## LaScO₃/La₀.₅Bi₀.₅In₀.₅Y₀.₅O₃ heterojunction, (001) orientation, at the in-plane lattice constant of PbZrO₃
an ML model of a dielectric-dependent hybrid + SOC results
remark: this method failed a lab check
hole barrier from the first layer into the second: -0.6 eV

## In₀.₈₁₂₅Ga₀.₁₈₇₅As₀.₅₆₂₅P₀.₄₃₇₅/GaP₁₋ₓSbₓ (x = 0.625) heterojunction, (001) orientation, at the in-plane lattice constant of InAs
ML-HSE06 + SOC results
remark: this method failed a lab check
electron barrier from the first layer into the second: 0.5 eV

## monoclinic MgSnSiO₅ [C2/c], neutral missing O atom, O-rich
ML-DFT (r2SCAN) results
defect formation energy: 4.5 eV

## Zr₂Ga on CdTe (110)
ML-DFT (r2SCAN) results
interface energy: 0.3 J/m²

## ML InSe/Tl (0001) interface
ML-r²SCAN+rVV10 with HSE06 band edges results
remark: this method failed a lab check
electron barrier: 0.0 eV

## GaAs₁₋ₓPₓ (x = 0.75)/GaAs₁₋ₓPₓ (x = 0.5) heterojunction, (001) orientation, at the in-plane lattice constant of GaAs
ML-HSE06 + SOC results
remark: this method failed a lab check
hole barrier from the first layer into the second: -0.1 eV

## melt-quenched amorphous Fe₄₅Zr₂₂B₃₃
ML-DFT (r2SCAN) results
remark: a learned potential made the glass
density: 6.8 g/cm³

## face-centered cubic Au (110)/rhombohedral AgScO₂ (112̄0) interface, fit 4
ML-r²SCAN+rVV10 results
remark: this method failed a lab check
work of separation: 1.2 J/m²

## RuPd12Cs3 [P4/mmm], (114) surface
ML-RPBE results
adsorption energy of COOH by RPBE: -0.9 eV

## tetragonal RuIn₃ [P4₂/mnm], Tl replacing In
ML-DD-RSH-CAM results
remark: further charges may be stable
transition level above valence band (+1/0): 0.1 eV

## solid solution of vanadium in aluminum at a temperature of 600 K
ML-DFT (r2SCAN) results
free energy of segregation to grain boundaries: -0.2 eV

## TiNiGa on Si (001)
ML-DFT (r2SCAN) results
interface energy: 0.6 J/m²

## cubic arsenic [Fm3̄m], isolated Pt solute atom
ML-DFT (r2SCAN) results
heat of solution from its element: -0.7 eV

## Ca2ZnO3 [Cmc21], Fe on Zn's site, in the growth that favours it most
ML-r²SCAN with HSE06 band edges results
remark: further charges may be stable
formation energy with Fermi level in mid gap: -0.4 eV

## bilayer AgGaP₂Te₆
ML-r²SCAN+rVV10 results
remark: this method failed a lab check
work of separation: 0.30 J/m²

## monoclinic Y₂PdSn₃ [Cm]
ML-DFT (r2SCAN) results
shear modulus: 24 GPa

## monoclinic Zn₂FeTa₂O₈ [C2/c]
ML-r²SCAN+U and HSE06 results
static permittivity: 17

## orthorhombic MnVSb₂O₈ [Cmmm], (131) slab
ML-r²SCAN+U results
ionization energy: 6.0 eV

## monolayer PtSe2 on As(0001)
ML-r²SCAN+rVV10 results
unrelaxed work of separation: 0.3 J/m²

## amorphous Al59P24Si17 oxynitride with 41% N
ML-DFT (r2SCAN) results
remark: a learned potential made the glass
static dielectric constant: 8

## glassy Si₀.₆₉Ca₀.₂₂Al₀.₀₉O₁.₁₁₆N₀.₄₁₃
ML-DFT (r2SCAN) results
remark: a learned potential made the glass
static dielectric constant: 8

## AlP/InₓAl₁₋ₓAs (x = 0.4375) heterojunction, (001) orientation, at the in-plane lattice constant of GaAs
ML-HSE06 + SOC results
remark: this method failed a lab check
electron barrier from the first layer into the second: 0.5 eV

## LaU [Pm-3m]
ML-DFT (r2SCAN) results
phonon-limited resistivity at 300 K: 43 μΩ cm

## rhombohedral Ag₈Ru₈O₂₇ [R3m]
ML-DFT (r2SCAN) results
shear modulus: 79 GPa

## Mg2Zn2Te3Se [C2]
ML-r²SCAN+rVV10 results
energy of formation: -0.9 eV/atom

## monoclinic Ti₃H₅ [C2/m], (001) slab
ML-DFT (r2SCAN) results
surface energy: 1.4 J/m2

## orthorhombic Ca₂SnS₄ [Pbam], neutral missing Ca atom, Ca-rich
ML-DFT (r2SCAN) results
defect formation energy: 6.9 eV

## amorphous W66Ti24Co10
ML-DFT (r2SCAN) results
remark: a learned potential made the glass
formation energy: 0.3 eV/atom

## monoclinic NaTmMo₂O₈ [Cc]
ML-DFT (r2SCAN) results
remark: 4f levels left out
predicted band gap: 3.6 eV

## monoclinic RbMnF₄·H₂Te [C2/c], (001) slab, from the bulk band edges
ML-r²SCAN+U results
ionization energy: 4.9 eV

## tetragonal Rh₄S [P4̄2₁c], (100) slab
ML-DFT (r2SCAN) results
adsorption energy of S by r2SCAN: -2.4 eV

## glassy Si₄₄B₁₁C₂₈N₁₇ (2.307 g/cm3)
ML-DFT (r2SCAN) results
remark: a learned potential made the glass
static dielectric constant: 11